Surrogate-model predictions

Calculations on the N–In complex (N_i–In_Hf) in m-hafnium(IV) oxide with surrogate HSE06 hybrid DFT yield a complex binding energy (positive means attraction) for (In_Hf–N_i)[+1] from In_Hf[-1] + N_i[+2] of 0.93 eV.